Rough figures, taken from calculations and perturbed at random

Crystal; Space group; Case; Method; Association energy for neutral defects (positive means attraction) [eV]
α-GaN; -; Ge-H pair (Ge_Ga–H_i); approximate DFT-HSE06; 1.56
alpha-quartz SiO2; -; Al-C pair (Al_Si–C_Si); approximate DFT-HSE06; 1.01
o-HfO2; Pca2_1; La-Zr pair (La_Hf–Zr_Hf); approximate DFT-HSE06; -0.05